Rough figures, taken from calculations and perturbed at random.

For a Be_Al-Ga_Al pair in wurtzite aluminum nitride (P63mc), approximate HSE06 gives the E_bind for neutral defects (positive = bound) as about 0.03 eV.
For the metastable transition level ε(0/-) measured from the VBM of an As_N-F_i pair in wurtzite gallium nitride (P63mc) (remark: As_N–F_i can rearrange into a lower defect), approximate HSE06 yields 1.19 eV.
Going by approximate HSE06, the metastable transition level ε(-/2-) measured down from the CBM for Si on N's site next to Ti on Si's site in beta-Si3N4 (P63/m) should be about 1.81 eV.
With approximate r2SCAN, the work per unit area to separate the interface without relaxation for CaCo on amorphous HfO2 (remark: a learned potential made the glass) is about 2.06 J/m².
The approximate r2SCAN value of the valence band discontinuity ΔEv (positive if higher in AlAs) for the junction between the AlAs layer and the underlying (001)-oriented GaAs is about -0.42 eV.
